Estimates for ideal, clean interfaces

BaCu<sub>2</sub>S<sub>2</sub>(101) [Pnma] deposited on Nd<sub>2</sub>O<sub>2</sub>S(0001) [P-3m1] by surrogate r²SCAN+rVV10 -> interfacial work of separation 0.9 J/m^2
Ag(110) [Fm-3m] deposited on La<sub>2</sub>O<sub>2</sub>Se(0001) [P-3m1] by surrogate r²SCAN+rVV10 (remark: this method failed a lab check: work of separation) -> interfacial work of separation 0.7 J/m^2
Fe(110)/MnP-structured PtSi(210) by surrogate r²SCAN+rVV10 (remark: this method has passed no lab check, and failed one on pairs that react) -> interfacial work of separation 3.1 J/m^2
Ag(001) on LaInO3(010) (orthorhombic perovskite structure) by surrogate r²SCAN+rVV10 (remark: this method failed a lab check: a work of adhesion's change between two substrates) -> interfacial work of separation 1.6 J/m^2
Ca<sub>4</sub>P<sub>2</sub>O(001) [I4/mmm] deposited on CaSe(100) [Fm-3m] by surrogate r²SCAN+rVV10 -> interfacial work of separation 0.6 J/m^2
Pm-3m VRh3(100) on C2/m TaSb2(001) by surrogate r²SCAN+rVV10 -> interfacial work of separation 4.4 J/m^2
YSi<sub>2</sub>(103) [I4<sub>1</sub>/amd] deposited on Ir(110) [Fm-3m] by surrogate r²SCAN+rVV10 -> interfacial work of separation 4.6 J/m^2
TiC(100) [Fm-3m] deposited on Nb<sub>6</sub>C<sub>5</sub>(021) [C2/m] by surrogate r²SCAN+rVV10 -> interfacial work of separation 2.2 J/m^2
Pt<sub>2</sub>Si(101) [I4/mmm] deposited on NdSe(100) [Fm-3m] by surrogate r²SCAN+rVV10 -> interfacial work of separation 2.1 J/m^2
Mo<sub>3</sub>Ge(100) [Pm-3n] deposited on Zr<sub>3</sub>Si(100) [P4<sub>2</sub>/n] by surrogate r²SCAN+rVV10 -> interfacial work of separation 4.4 J/m^2
SrMg(111) [Pm-3m] deposited on Pd<sub>4</sub>Se(100) [P-42<sub>1</sub>c] by surrogate r²SCAN+rVV10 -> interfacial work of separation 3.5 J/m^2
Ni(001) on Ni2Si(101) (Co2Si structure) by surrogate r²SCAN+rVV10 (remark: this method has passed no lab check, and failed one on pairs that react) -> interfacial work of separation 4.4 J/m^2
Pt(001) on CoO-ended PtCoO2(01−11) (delafossite structure) by surrogate r²SCAN+rVV10 (remark: this method has passed no lab check, and failed one on pairs that react) -> interfacial work of separation 2.9 J/m^2
TmMg(100) [Pm-3m] deposited on Bi<sub>2</sub>Te<sub>2</sub>Se(0001) [R-3m] by surrogate r²SCAN+rVV10 (remark: this method failed a lab check: work of separation) -> interfacial work of separation 2.2 J/m^2
Ba(110)/BN(0001) (layered boron nitride type) by surrogate r²SCAN+rVV10 (remark: this method failed its lab check) -> interfacial work of separation 0.2 J/m^2
YRh<sub>2</sub>(100) [Fd-3m] deposited on Cu<sub>3</sub>TaTe<sub>4</sub>(100) [P-43m] by surrogate r²SCAN+rVV10 (remark: this method failed a lab check: work of separation) -> interfacial work of separation 1.6 J/m^2
PtTe(0001) [R-3m] deposited on SnF<sub>4</sub>(001) [I4/mmm] by surrogate r²SCAN+rVV10 (remark: this method failed a lab check: work of separation) -> interfacial work of separation 0.2 J/m^2
BaI<sub>2</sub>(001) [Pnma] deposited on InSe(0001) [R3m] by surrogate r²SCAN+rVV10 -> interfacial work of separation 0.2 J/m^2
ScNi<sub>2</sub>(110) [Fd-3m] deposited on Co<sub>2</sub>MnGe(110) [Fm-3m] by surrogate r²SCAN+rVV10 -> interfacial work of separation 4.1 J/m^2
Au(001)/rutile-structured RuO<sub>2</sub>(101) by surrogate r²SCAN+rVV10 (remark: this method has passed no lab check, and failed one on pairs that react) -> interfacial work of separation 1.2 J/m^2
P-6m2 ZrTe(11-20) on Fm-3m MgO(100) by surrogate r²SCAN+rVV10 (remark: this method failed a lab check: work of separation) -> interfacial work of separation 0.4 J/m^2
CuTe(001) [Pmmn] deposited on ZnO(10-10) [P6<sub>3</sub>mc] by surrogate r²SCAN+rVV10 (remark: this method failed a lab check: work of separation) -> interfacial work of separation 0.4 J/m^2
Ti(0001) [P6<sub>3</sub>/mmc] deposited on Ba<sub>2</sub>HfS<sub>4</sub>(001) [I4/mmm] by surrogate r²SCAN+rVV10 (remark: this method failed a lab check: work of separation) -> interfacial work of separation 1.6 J/m^2
Ni<sub>3</sub>Se<sub>2</sub>(01-12) [R32] deposited on NbP(101) [I4<sub>1</sub>md] by surrogate r²SCAN+rVV10 -> interfacial work of separation 2.7 J/m^2